Compound; Theory; Remark; Ideal work of separation [J m⁻²]
SiO₂(110) (I4̄2d)/tetragonal Sr₂TiO₄(110); ML-r²SCAN+rVV10; this method failed a lab check; 2.31
rutile-type RuO₂(110)/orthorhombic SiSe₂(010); ML-r²SCAN+rVV10; this method failed a lab check; 0.34
tetragonal Ga₂AsP(100) [zincblende (110)]/SrZrO₃(001) (Pbam); ML-r²SCAN+rVV10; this method failed a lab check; 1.40
trigonal Ge₂Sb₂Te₅(0001)/cubic HfRu(110); ML-r²SCAN+rVV10; this method failed a lab check; 1.87
orthorhombic V₆Si₅(010)/rhombohedral LaCuO₂(011̄2); ML-r²SCAN+rVV10; this method failed a lab check; 1.67
body-centered cubic Ta(110)/bixbyite Ho₂O₃(110); ML-r²SCAN+rVV10; this method failed a lab check; 1.79
hexagonal Ti(101̄0)/tetragonal MnIr(112); ML-r²SCAN+rVV10; this method failed a lab check; 5.47
rhombohedral Al₂O₃(011̄2)/orthorhombic LaYO₃(100); ML-r²SCAN+rVV10; this method failed a lab check; 2.02
P6/mmm ScB2(11-20) on Cmcm Ta3N5(110); ML-r²SCAN+rVV10; this method failed a lab check; 2.83
monoclinic Ta₂Te₃(201̄)/rhombohedral RbHoO₂(101̄1), lattice match 4; ML-r²SCAN+rVV10; this method failed a lab check; 0.27
hexagonal Nb₄AlC₃(0001)/tetragonal TiSb₂(112); ML-r²SCAN+rVV10; this method failed a lab check; 3.14
cubic InAs(100)/cubic RuSe₂(100); ML-r²SCAN+rVV10; this method failed a lab check; 1.20
rhombohedral Zr₃O(0001)/orthorhombic BaZnOS(010); ML-r²SCAN+rVV10; this method failed a lab check; 1.73
cubic HfN(100)/rhombohedral Ga₂O₃(011̄2), lattice match 2; ML-r²SCAN+rVV10; this method failed a lab check; 2.65
cubic CoSi₂(111)/orthorhombic CaSO₄(100); ML-r²SCAN+rVV10; this method failed a lab check; 0.32
B1 LiF(100)/ferroelectric orthorhombic HfO₂(110); ML-r²SCAN+rVV10; this method failed a lab check; 1.01